# Neural-network predictions for real and hypothetical materials (not simulated directly)

We ran ML-r2SCAN+rVV10 on the Ag–Zn exchange defect in AgZn2AlTe4 (#121) (charge: 0) and found that its energy cost of swapping two nearby atoms is 0.25 eV.